Surrogate-model predictions

tetragonal Sn (110)/cubic ScN (100) interface by ML-predicted r2SCAN+rVV10 (remark: this method failed a lab check: work of separation) => work of separation 0.69 J/m²
Im-3m Mo(100) on Fd-3m Bi2Ir2O7(100) by ML-predicted r2SCAN+rVV10 => work of separation 3.94 J/m²
cubic La (110)/cubic Mo3Si (100) interface by ML-predicted r2SCAN+rVV10 => work of separation 3.09 J/m²
F-43m LuNiSb(100) on Fm-3m PbTe(100) by ML-predicted r2SCAN+rVV10 => work of separation 1.56 J/m²
monoclinic BiSe2 (100)/tetragonal Ba2ZrO4 (001) interface by ML-predicted r2SCAN+rVV10 => work of separation 0.77 J/m²
orthorhombic BiF3 (010)/rhombohedral Sb2Te3 (0001) interface by ML-predicted r2SCAN+rVV10 => work of separation 0.24 J/m²
P-3m1 Zr5Te6(10-10) on I41md NbAs(101) by ML-predicted r2SCAN+rVV10 => work of separation 1.54 J/m²
cubic CoSi2 (111)/hexagonal Sr (0001) interface by ML-predicted r2SCAN+rVV10 => work of separation 2.07 J/m²
L12 NbIr3 (100)/tetragonal PdHg (101) interface by ML-predicted r2SCAN+rVV10 => work of separation 3.46 J/m²
P6/mmm AlB2(10-12) on Im-3m Na(100) by ML-predicted r2SCAN+rVV10 => work of separation 1.37 J/m²
hexagonal V2AlC (0001)/L12 ThRh3 (111) interface by ML-predicted r2SCAN+rVV10 => work of separation 5.04 J/m²
hexagonal Pt2B (0001)/rhombohedral LaAlO3 (10-14) interface by ML-predicted r2SCAN+rVV10 (remark: this method failed a lab check: work of separation) => work of separation 1.36 J/m²
tetragonal NbAs (101)/hexagonal WN (10-10) interface by ML-predicted r2SCAN+rVV10 => work of separation 1.78 J/m²
α2-Ti3Al (20-21)/hexagonal V2AlC (0001) interface by ML-predicted r2SCAN+rVV10 => work of separation 4.99 J/m²
NaTl-type LiGa (111)/hexagonal GaS (0001) interface by ML-predicted r2SCAN+rVV10 (remark: this method failed a lab check: work of separation) => work of separation 0.43 J/m²
tetragonal BaMoO4 (101)/α-Mg3Sb2 (10-11) interface by ML-predicted r2SCAN+rVV10 => work of separation 0.55 J/m²
hexagonal SrP (10-10)/cubic TiNiSn (110) interface by ML-predicted r2SCAN+rVV10 => work of separation 2.14 J/m²
fcc Co (100)/PuBr3-type DyCl3 (021) interface by ML-predicted r2SCAN+rVV10 (remark: this method failed a lab check: work of separation) => work of separation 0.78 J/m²
TaN-terminated TaN (0001) (ε-TaN type)–Ta (110) interface by ML-predicted r2SCAN+rVV10 (remark: this method has passed no lab check, and failed one on pairs that react) => work of separation 4.36 J/m²
P-6m2 TaN(11-20) on Fdd2 Y3Ge5(010) by ML-predicted r2SCAN+rVV10 => work of separation 2.73 J/m²
tetragonal TiAl (001)/fcc Ag (110) interface by ML-predicted r2SCAN+rVV10 => work of separation 3.15 J/m²
monoclinic V2O5 (001)/cubic Rb2PbCl6 (111) interface by ML-predicted r2SCAN+rVV10 => work of separation 0.18 J/m²
hexagonal WC (10-11)/orthorhombic MoP2 (010) interface by ML-predicted r2SCAN+rVV10 => work of separation 2.7 J/m²
Au(001) on Sr-ended SrHfO3(010) (orthorhombic perovskite structure) by ML-predicted r2SCAN+rVV10 (remark: this method failed a lab check: a work of adhesion's change between two substrates) => work of separation 0.91 J/m²
bcc Ta (111)/hexagonal Ti (0001) interface by ML-predicted r2SCAN+rVV10 => work of separation 4.88 J/m²
cubic ZnS (100)/ε-GaSe (0001) interface by ML-predicted r2SCAN+rVV10 => work of separation 0.24 J/m²
fluorite-structured SrF2 (110)–Ag (111) interface by ML-predicted r2SCAN+rVV10 (remark: this method failed a lab check: a work of adhesion's change between two substrates) => work of separation 0.4 J/m²
tetragonal TiH2 (101)/hexagonal Zr3Al3C5 (0001) interface by ML-predicted r2SCAN+rVV10 => work of separation 1.93 J/m²
C-terminated antiperovskite-structured Ti3AlC (001)–Co (0001) interface by ML-predicted r2SCAN+rVV10 (remark: this method has passed no lab check, and failed one on pairs that react) => work of separation 3.8 J/m²
wurtzite-structured AlN (11−20)–Nb (110) interface by ML-predicted r2SCAN+rVV10 (remark: this method failed its lab check) => work of separation 2.56 J/m²
Ti-terminated 211 MAX-structured Ti2SC (0001)–W (110) interface by ML-predicted r2SCAN+rVV10 (remark: this method has passed no lab check, and failed one on pairs that react) => work of separation 4.99 J/m²
rhombohedral Pt3Te4 (0001)/cubic ZnSe (110) interface by ML-predicted r2SCAN+rVV10 (remark: this method failed a lab check: work of separation) => work of separation 0.28 J/m²